Surrogate-model predictions

ML-r2SCAN+rVV10 gives a Zr3Si(110) (P42/n)/Pd4S(100) (P-421c) stack an interfacial work of separation of 4.77 J/m^2.

ML-r2SCAN+rVV10 gives P63/mmc Sr(10-10) on Fm-3m ThN(100) an interfacial work of separation of 0.97 J/m^2.

ML-r2SCAN+rVV10 predicts that a Cr2AlC(0001) (P63/mmc)/Co2FeAl(100) (Fm-3m) stack has an interfacial work of separation of 5.16 J/m^2.

ML-r2SCAN+rVV10 gives R-3m Bi(0001) on Fm-3m Fe3Al(111) an interfacial work of separation of 1.84 J/m^2.